All values below are estimates from a machine-learned model of what the named method would give, not calculations or measurements. Some random noise has been added.

For the RuAl(110)/β-silicon nitride-structured Si₃N₄(101̄0) boundary decorated with 9.1e14 atoms/cm² of N (remark: this method failed its lab check), the relaxed adhesion energy (work per area to split the interface, minimized over which surface keeps the impurity) expected from ML-estimated r2SCAN+rVV10 is 2.3 J/m².
Entry for the Sb(0001)/NiSi(111) junction incorporating Cr at an areal density of 13.2 nm^-2 (remark: not checked against measurements): ML-estimated r²SCAN interfacial work of separation (both surfaces relaxed, impurity retained by the one that binds it more strongly) = 2.30 J/m².
Property: work of separation; system: an interface holding 10.8 atoms of Ti per square nanometre between Sn(100) and TaSi₂(101̄1) (remark: this method has passed no lab check, and failed one on pairs that react); ML-estimated r2SCAN+rVV10 value: 3.3 J/m².
What does ML-estimated r²SCAN give for the work of separation after relaxation of the W(110)/ZrC(001) interface with 13.6 atoms of F per square nanometre (remark: not checked against measurements)? about 0.8 J/m².
The relaxed separation work (lower of the values for leaving the impurity on the film or on the substrate) that ML-estimated r2SCAN+rVV10 assigns to In(101) on Ta-ended tungsten carbide-structured TaN(0001) with S at a dose of 4.5e14 cm^-2 trapped beneath the film (remark: this method has passed no lab check, and failed one on pairs that react) is about 1.7 J/m².
If ML-estimated r²SCAN is used for Ir(001) bonded to NaF(001) with O at 0.15 monolayer coverage in between (remark: not checked against measurements), the resulting relaxed separation work (lower of the values for leaving the impurity on the film or on the substrate) is 0.0 J/m².
The short answer is that the ML-estimated r2SCAN+rVV10 film-substrate work of separation (including relaxation, with the impurity remaining on the surface where it is more stable) for the Ga(010)/NaF(001) junction incorporating 1.9e14 N atoms per square centimetre (remark: this method failed a lab check: a work of adhesion's change between two substrates) is 0.3 J/m².
We report the ML-estimated r²SCAN relaxed work of separation (impurity left on the energetically preferred surface) for Ag(111) on Ca-ended CaSnO₃(010) with F at 10.7 atoms per nm² trapped beneath the film (remark: not checked against measurements) as about 1.1 J/m².
The ML-estimated r2SCAN+rVV10 number for the relaxed work of separation of the Ga(010)/WSi₂(001) junction incorporating C at an areal density of 11.9 nm^-2 (remark: this method has passed no lab check, and failed one on pairs that react) is 1.3 J/m².
ML-estimated r2SCAN+rVV10 | the TiN(001)/ε-TaN-structured TaN(101̄1) interface after the addition of B at a dose of 4.8e14 cm^-2 (remark: this method has passed no lab check, and failed one on pairs that react) | work of separation after relaxation | about 2.8 J/m²
Estimated relaxed work of separation (cost per unit area of detaching the film, with the impurity on the more favourable face) for a film of NiAl(110) on HfN(001) with a sheet density of 1.3e15 Mn atoms per cm² at the interface (remark: this method has passed no lab check, and failed one on pairs that react) (ML-estimated r2SCAN+rVV10): 4.4 J/m².
The ML-estimated r2SCAN+rVV10 functional places the relaxed work of separation (impurity left on the energetically preferred surface) for the Y(0001)/Ta₂C(011̄1) interface with O at 10.0 atoms per nm² (remark: this method has passed no lab check, and failed one on pairs that react) at about 1.57 J/m².
The ML-estimated r2SCAN+rVV10 data give the separation energy per unit area (after relaxation, impurity kept on the side that minimizes the energy) for Cu(001) on V₂O₅(001) with F at a dose of 9.8e14 cm^-2 where the two meet (remark: this method failed a lab check: a work of adhesion's change between two substrates) as about 0.5 J/m².
The film-substrate work of separation (including relaxation, with the impurity remaining on the surface where it is more stable) that ML-estimated r2SCAN+rVV10 assigns to the Sb(0001)-on-V-ended SrVO₃(001) interface carrying N at an areal density of 2.9 nm^-2 (remark: this method has passed no lab check, and failed one on pairs that react) is 0.90 J/m².
As for ZnTiO₃(0001) covered first with 7.9 Ti atoms per square nanometre and then with Ir(111) (remark: this method failed a lab check: a work of adhesion's change between two substrates), the relaxed work of separation (cost per unit area of detaching the film, with the impurity on the more favourable face) with ML-estimated r2SCAN+rVV10 comes out at about 3.72 J/m².
